Machine-learning estimates, not calculations

Formula & Symmetry & Case & Functional & Result \\
\hline
monoclinic ZrO2 & - & single N interstitial and Ti at a site normally held by Zr on neighbouring sites & estimated HSE06 & binding energy (positive if they attract) (Fermi level at the host's own trapped hole's level) 0.98 eV \\
polar orthorhombic HfO2 & - & Na at an interstitial site next to one Ti atom in place of a host Hf atom & ML-estimated HSE06 & binding energy (positive if they attract) (Ti_Hf(-2) + Na_i(+1) → Ti_Hf–Na_i(-1)) 0.91 eV \\
diamond-cubic Ge & - & In at a Ge site next to an extra, interstitial Na atom & surrogate HSE06 & binding energy (positive if they attract) (Fermi level at mid-gap) 0.42 eV \\
SiGe, ordered as zinc blende (the real alloy is random) & - & Ga on Si's site next to interstitial Li & estimated HSE06 & binding energy evaluated at the conduction band's bottom 0.43 eV \\
bixbyite In2O3 & Ia-3 & first-neighbour pair formed by substitutional O on the In site and one Mo atom in place of a host In atom & ML-HSE06 & binding energy (positive if they attract) (Mo_In(+2) + O_In(+1) → Mo_In–O_In(+3)) 0.6 eV \\
CuAu-I ordered InGaAs2 & P-4m2 & 1NN complex of Be occupying one In site with the Nb-on-In substitution, an ordered alloy & surrogate HSE06 & binding energy of the neutral pair 0.48 eV \\
w-AlN & - & vacancy on the Al site next to the Al vacancy & ML-estimated HSE06 & binding energy (positive if they attract) (v_Al(-3) + v_Al(-2) → v_Al–v_Al(-5)) -1.85 eV \\
zinc-blende AlAs & F-43m & Re on Al's site next to interstitial F & surrogate HSE06 & neutral-state association energy 1.45 eV \\
zinc-blende GaSb & - & complex of a vacancy on the Sb sublattice and the F interstitial at nearest-neighbour separation & ML-predicted HSE06 & binding energy evaluated at the valence band's top 1.24 eV \\
wurtzite ZnO & - & Zr occupying one Zn site paired with substitutional Re on the Zn site at nearest-neighbour distance & ML-predicted HSE06 & binding energy with the Fermi level at the valence band's top -2.26 eV \\
4H-SiC & P63mc & S_Si substitution next to an extra, interstitial nickel atom & ML-estimated HSE06 & binding energy for all-neutral constituents 1.02 eV \\
cuprite (Cu2O) & - & nearest-neighbour configuration of K on the Cu sublattice and the F-on-O substitution & surrogate HSE06 & binding energy evaluated at the conduction band's bottom 0.77 eV \\